Estimates for ideal, clean interfaces

Compound & Method & Remark & Work of separation W$_{sep}$ [J/m^2] \\
\hline
SrMg$_{2}$N$_{2}$(10$\bar{1}$1) (P$\bar{3}$m1)/AgInSe$_{2}$(110) (I$\bar{4}$2d) interface & ML-r2SCAN+rVV10 & - & 0.7 \\
Ag(111) (Fm$\bar{3}$m)/CdP$_{2}$(110) (Pna2$_{1}$) interface & ML-r2SCAN+rVV10 & this method failed a lab check: work of separation & 1.1 \\
Pm-3m AuZn(100) on P63/mcm Ti5Si3(10-10) & ML-r2SCAN+rVV10 & - & 3.5 \\
Sc(0001) in contact with rutile-structured SiO$_{2}$(110) & ML-r2SCAN+rVV10 & this method failed a lab check: a work of adhesion's change between two substrates & 2.6 \\
Ag$_{2}$F(01$\bar{1}$1) (P$\bar{3}$m1)/NiF$_{2}$(110) (P4$_{2}$/mnm) interface & ML-r2SCAN+rVV10 & this method failed a lab check: work of separation & 1.4 \\
Ba(110) in contact with Ca-terminated CaSnO$_{3}$(010) & ML-r2SCAN+rVV10 & this method failed a lab check: a work of adhesion's change between two substrates & 1 \\
Ti$_{5}$Al$_{2}$C$_{3}$(0001) (R$\bar{3}$m)/TaN(10$\bar{1}$1) (P$\bar{6}$m2) interface & ML-r2SCAN+rVV10 & - & 4.1 \\
TiW(100) (Fd$\bar{3}$m) [bcc (100)]/Ti$_{2}$C(100) (Fd$\bar{3}$m) interface & ML-r2SCAN+rVV10 & - & 4.8 \\
Pd(100) (Fm$\bar{3}$m)/NbB(010) (Cmcm) interface & ML-r2SCAN+rVV10 & - & 5 \\
Pm-3m MgPd(110) on I41/amd CaCrO4(100) & ML-r2SCAN+rVV10 & this method failed a lab check: work of separation & 1.2 \\
KNbO$_{3}$(010) (Amm2)/AlInP$_{2}$(100) (P$\bar{4}$m2) [zincblende (110)] interface & ML-r2SCAN+rVV10 & - & 1.5 \\
Pmmn Cu3Al(001) on P-3m1 La2O2Se(01-11) & ML-r2SCAN+rVV10 & this method failed a lab check: work of separation & 0.9 \\
P-3m1 BaMg2Sb2(10-11) on Fm-3m CaO(100) & ML-r2SCAN+rVV10 & - & 0.5 \\
RbHoS$_{2}$(0001) (R$\bar{3}$m)/TbN(100) (Fm$\bar{3}$m) interface & ML-r2SCAN+rVV10 & - & 0.4 \\
RuSb$_{2}$(110) (Pnnm)/LaAlO$_{3}$(11$\bar{2}$0) (R$\bar{3}$c) interface & ML-r2SCAN+rVV10 & - & 0.7 \\
ScAl$_{3}$(111) (Pm$\bar{3}$m)/V$_{2}$C(110) (Pbcn) interface & ML-r2SCAN+rVV10 & - & 3.5 \\
SrGa$_{4}$(103) (I4/mmm)/TbTe(100) (Fm$\bar{3}$m) interface & ML-r2SCAN+rVV10 & - & 1 \\
P4/mmm BaNb4O6(100) on Fm-3m Al(100) & ML-r2SCAN+rVV10 & - & 2.1 \\
Nb(110) in contact with VSi$_{2}$(11$\bar{2}$1) & ML-r2SCAN+rVV10 & this method has passed no lab check, and failed one on pairs that react & 4.1 \\
PdSi(011) (Pnma)/Gd$_{3}$GaO$_{6}$(110) (Cmc2$_{1}$) interface & ML-r2SCAN+rVV10 & this method failed a lab check: work of separation & 1.5 \\
YNi$_{2}$(110) (Fd$\bar{3}$m)/Sr$_{2}$SnS$_{4}$(100) (Ama2) interface & ML-r2SCAN+rVV10 & this method failed a lab check: work of separation & 2.2 \\
NdZn(100) (Pm$\bar{3}$m)/Au(100) (Fm$\bar{3}$m) interface & ML-r2SCAN+rVV10 & - & 3.2 \\
La(001) on Ta-ended TaN(0001) (ε-TaN structure) & ML-r2SCAN+rVV10 & this method has passed no lab check, and failed one on pairs that react & 3.6 \\
TiAl(001) (P4/mmm)/Ba$_{2}$PbO$_{4}$(110) (I4/mmm) interface & ML-r2SCAN+rVV10 & this method failed a lab check: work of separation & 4.8 \\